Ni₂TiSi₂O₈ in Pc, no. 7, at 300 K
functional: ML-r2SCAN+U
lattice thermal conductivity κl in the absence of isotopic disorder: 8.4 W/m·K

a-B₀.₈Ba₀.₂O₁.₄ on a GaN substrate
functional: ML-r2SCAN with hybrid band edges
remark: a learned potential made the glass; this method failed a lab check
electron barrier height: 3.34 eV

CaLa₅Ag₆ in Pmm2, no. 25, (102) facet
functional: ML-r²SCAN
DFT-r2SCAN NH₃ adsorption energy: -0.92 eV

Sr₃Hf/a-ZrO₂ interface
functional: ML-r²SCAN
remark: a learned potential made the glass; this method failed a lab check
effective workfunction Φ_eff: 3.55 eV

SiGe (110)–NiSi interface
functional: ML-r²SCAN
areal energy density of the interface: 1.36 J m-2

ZnGeAsP in I2₁2₁2₁, no. 24
functional: ML-HSEsol
estimated band gap Eg: 1.60 eV

C₇H₆NNaO₃S₂ in P2₁2₁2₁, no. 19, (010) facet, from the bulk band edges
functional: ML-r2SCAN+rVV10
valence band maximum below the vacuum level: 5.48 eV

film of Pm-3m ScPd₃ (100) on P4₂/mnm TaO₂ (110)
functional: ML-r2SCAN+rVV10
remark: this method failed a lab check
work of separation per unit area: 2.14 J m-2

CaY₂Sn₃S₆ in R3m, no. 160
functional: ML-r²SCAN
incompressibility: 51.2 GPa

C₂H₅O₂N (aminoethanoic acid) in P3₁, no. 144
functional: ML-r2SCAN+rVV10
isotopically pure average lattice thermal conductivity at room temperature (r2SCAN, BTE): 2.12 W/m·K

BaTa₂Se₆ in C2/m, no. 12
functional: ML-r2SCAN+rVV10
estimated band gap Eg: 0.81 eV

K₁₆PdTi₁₅S₄₀ in P1, no. 1
functional: ML-r²SCAN
r2SCAN high-frequency relative permittivity: 6.42

SrHfSb₂ in R-3m, no. 166
functional: ML-r²SCAN
heat of formation: -0.93 eV atom⁻¹

Pt₃SeS₂ in C2/c, no. 15
functional: ML-GW (G0W0@r2SCAN)
estimated band gap Eg: 1.16 eV

Al₀.₁₂₅Ga₀.₈₇₅As₀.₅₆₂₅Sb₀.₄₃₇₅/ZnS₁₋ₓTeₓ (x = 0.75) heterojunction grown on GaAs(001)
functional: ML-HSE06+SOC
remark: this method failed a lab check
valence-band offset (first layer minus the second layer): 0.52 eV

Ca₅Pd₂As in I4/mcm, no. 140
functional: ML-r²SCAN
Drude plasma energy ħΩ_p: 2.20 eV

Ba₂AcNbO₆ in P2₁/c, no. 14, Fe_Nb
functional: ML-r2SCAN with HSE06 band edges
remark: further charges may be stable
(0/-1) acceptor level above the valence band: 1.69 eV

amorphous Fe70Ti30 oxide
functional: ML-r2SCAN+rVV10
remark: a learned potential made the glass
density (d): 4.74 g/cm^3

R-3m CaCN₂ (11-20)/P-3m1 Hf₂N₂S (01-11) heterojunction
functional: ML-r2SCAN+rVV10 with HSE06 band edges
valence-band offset (film minus the substrate): -1.35 eV

CrRe2Ge4C2 in I4/m
functional: ML-r²SCAN
elastic shear modulus: 117 GPa

Si–Zr–O–N glass (27.4 at.% Si, 7.7 at.% Zr, 54.5 at.% O and 10.4 at.% N)
functional: ML-r2SCAN+rVV10
remark: a learned potential made the glass
modulus of elasticity in tension: 91 GPa

CuZn (110) on top of TiSi (110)
functional: ML-r2SCAN+rVV10
remark: this method failed a lab check
interface separation energy: 2.53 J m-2

Ba₂Pd₆CuSi in C2/m, no. 12, V_Pd⁰, Pd-rich
functional: ML-r²SCAN
defect formation energy: 1.04 eV

Ta3Ti6SbSe2 in P4/mmm
functional: ML-rev-vdW-DF2
heat of formation: -0.50 eV atom⁻¹